Q: What does ML-PBEsol give for the (131) face of orthorhombic NbPtTe5 in No. 63?
A: The work function is 4.84 eV.

Q: What does ML-r²SCAN+rVV10 with HSE06 band edges give for K on Th's site in K2MgThTe4 in P2/m (in the growth that favours it most) (remark: further charges may be stable)?
A: The formation energy with Fermi level in mid gap is 0.92 eV.

Q: What does an ML model of a dielectric-dependent hybrid+SOC give for Ca0.5Pb0.5Hf0.5Ti0.5O3/NaTaO3 on KTaO3(001) (remark: this method failed a lab check)?
A: The hole barrier from the first layer into the second is 1.26 eV.

Task: estimate the ML-r2SCAN result for cubic samarium disilicate in No. 227.
Answer: hole mass 2.02 m_e

Q: What does ML-HSE06 give for barium substituting for potassium in orthorhombic K2AuP in No. 63 (remark: further charges may be stable)?
A: The transition level above valence band (+1/0) is 1.47 eV.

Task: estimate the ML-r²SCAN+rVV10 result for tetragonal ZrP2Se6 in No. 84.
Answer: mean electron mass 0.84 m_e

Q: What does ML-HSE06 give for tetragonal Pa3Ta3Pb10O24F2 in No. 99?
A: The electronic permittivity is 4.85.

Q: What does ML-r2SCAN give for Rh2Sb in contact with SiGe (110)?
A: The interface energy is -0.60 J/m².

Q: What does ML-r²SCAN+rVV10 give for a-Si0.54La0.46OxNy (N/(N+O) = 0.4) (remark: a learned potential made the glass)?
A: The formation energy is -2.59 eV/atom.

Q: What does ML-r2SCAN give for orthorhombic lanthanum rhodate in No. 62 (remark: without LO-TO splitting)?
A: The top optical phonon is 601 cm-1.

Task: estimate the ML-r2SCAN result for the (201) face of monoclinic SrCu3Si2 in No. 12.
Answer: work function 3.05 eV

Task: estimate the ML-r²SCAN+U and HSE06 result for monoclinic Mg4CoO5 in No. 12.
Answer: electronic permittivity 3.29

Q: What does ML-r²SCAN, quasi-harmonic to first order give for orthorhombic BiAlO3 in No. 29?
A: The mean linear thermal expansion at 300 K by r2SCAN is 8.0 10⁻⁶/K.

Q: What does ML-r2SCAN give for the (102) surface of ZnSO4 in I212121?
A: The ionization energy is 8.09 eV.

Q: What does ML-RPBE give for the (100) face of tetragonal MnFe5Ge2 in No. 139?
A: The adsorption energy of N by RPBE is -0.88 eV.

Q: What does ML-r2SCAN give for crystalline Fe3ZrN4 on top of ZrO2 (remark: a learned potential made the glass)?
A: The unrelaxed work of separation is 2.14 J/m².

Q: What does ML-r²SCAN+rVV10 give for the ML TiS3/NbSe2 interface?
A: The unrelaxed work of separation is 0.29 J/m².

Task: estimate the ML-r²SCAN+rVV10 result for Hg5GeBi4P6 in Pm.
Answer: bulk modulus 39.3 GPa

Task: estimate the ML-r2SCAN result for a pair of Zr_Mo and Mo_Zr antisite defects in cubic HfZrMo4 in No. 216 (charge: 0).
Answer: energy to exchange two nearby atoms 1.74 eV

Q: What does ML-r2SCAN give for the (121) surface of BaTaO2N in P-1?
A: The ionization energy is 4.73 eV.

Task: estimate the ML-r²SCAN+rVV10 result for rhombohedral Li2Ba5Ca10Si4S18 in No. 166.
Answer: predicted band gap 0.95 eV

Task: estimate the ML-r²SCAN with HSE06 band edges result for Si vacancy in BaSi6N8 in Imm2 (remark: further charges may be stable).
Answer: transition level above valence band (+1/0) 0.99 eV

Task: estimate the ML-r2SCAN result for hexagonal CaMgGa6Rh4 in No. 191.
Answer: energy of formation -0.60 eV/atom

Q: What does ML-r²SCAN+rVV10 give for amorphous Sb56Si9Ge5Te30 (remark: a learned potential made the glass)?
A: The density is 5.69 g/cm³.

Task: estimate the ML-r2SCAN result for Lu14Ga7Co3Si15 in I4/mcm.
Answer: shear modulus 73 GPa

Task: estimate the ML-r2SCAN result for Ca6SnO8 in Fm-3m (remark: without LO-TO splitting).
Answer: top optical phonon 541 cm-1

Q: What does ML-r2SCAN give for TiSb in contact with InAs (001)?
A: The interface energy is 0.38 J/m².

Q: What does ML-r²SCAN+rVV10 give for Ga(010) on Pd-ended PdCoO2(0001) (delafossite structure) (remark: this method failed a lab check)?
A: The work of separation is 4.17 J/m².

Task: estimate the ML-r2SCAN result for B13La43Zr44 amorphous alloy (remark: a learned potential made the glass; the modulus is about 15% above a fully relaxed glass's).
Answer: Young's modulus 39.3 GPa

Q: What does ML-r²SCAN on a learned potential's paths give for O_i migration in tetragonal Ba2SrHgO4 in No. 123 (ion charge: -2, path: the easiest)?
A: The migration barrier is 0.91 eV.

Q: What does an ML model of a dielectric-dependent hybrid+SOC give for SrTi0.75Ge0.25O3/SrZrO3 on a (001) AgTaO3 substrate (remark: this method failed a lab check)?
A: The hole barrier from the first layer into the second is 0.69 eV.

Task: estimate the ML-r2SCAN result for orthorhombic Ta2Cr2C3 in No. 26.
Answer: shear modulus 157 GPa